# Output of a DFT surrogate for possibly hypothetical materials (not first-principles results)

ML-HSE06 + SOC run on InxGa1−xAs (x = 0.5)/Al0.8125Ga0.1875As0.125P0.875 heterojunction, strained to GaAs (110) (remark: this method failed a lab check) finished: barrier height for electrons going from the first layer to the second layer = 0.2 eV
ML-HSE06 + SOC run on AlAs1−xSbx (x = 0.0625)/InxAl1−xAs (x = 0.8125) heterojunction, strained to InP (001) (remark: this method failed a lab check) finished: barrier height for electrons going from the first layer to the second layer = -0.5 eV
ML-HSE06 + SOC run on In0.3125Al0.6875Sb/InSb on In0.875Al0.125Sb(001) (remark: this method failed a lab check) finished: barrier height for electrons going from the first layer to the second layer = -0.7 eV
ML-HSE06 + SOC run on In0.375Al0.4375Ga0.1875P/AlAs heterojunction, strained to Al0.25Ga0.75As (001) (remark: this method failed a lab check) finished: barrier height for electrons going from the first layer to the second layer = 0.0 eV
ML-HSE06 + SOC run on InAs1−xSbx (x = 0.25)/Al0.125Ga0.875As0.0625Sb0.9375 heterojunction, strained to InP0.75Sb0.25 (110) (remark: this method failed a lab check) finished: barrier height for electrons going from the first layer to the second layer = 0.8 eV
ML-HSE06 + SOC run on Al0.1875Ga0.8125As/Al0.1875Ga0.8125P on InSb(001) (remark: this method failed a lab check) finished: barrier height for electrons going from the first layer to the second layer = 0.1 eV
ML-HSE06 + SOC run on In0.25Ga0.75As0.6875Sb0.3125/AlxGa1−xSb (x = 0.5625) heterojunction, strained to InP (001) (remark: this method failed a lab check) finished: barrier height for electrons going from the first layer to the second layer = 0.7 eV
ML-HSE06 + SOC run on AlxGa1−xP (x = 0.125)/In0.1875Al0.8125As0.6875Sb0.3125 heterojunction, strained to GaP0.625Sb0.375 (001) (remark: this method failed a lab check) finished: barrier height for electrons going from the first layer to the second layer = 0.2 eV